crystal; method; remark; result
interface of β-Al1.25In0.5Ga0.25O3 with β-AlIn0.25Ga0.75O3, strained to β-Ga2O3 (001); an ML model of a dielectric-dependent hybrid + SOC; this method failed a lab check; ΔE_c (β-AlIn0.25Ga0.75O3 relative to β-Al1.25In0.5Ga0.25O3) 0.10 eV
interface of β-AlGaO3 with β-Al1.5In0.5O3, strained to β-Al0.5Ga1.5O3 (010); an ML model of a dielectric-dependent hybrid + SOC; this method failed a lab check; ΔE_c (β-Al1.5In0.5O3 relative to β-AlGaO3) -0.37 eV